1. BaMgAl4CSe6 [F-43m, cubic]: ML-DFT-r2SCAN predicted energy band gap 2.18 eV
2. Nb4PdIn [Cmmm]: ML-DFT-r2SCAN predicted energy band gap 0.00 eV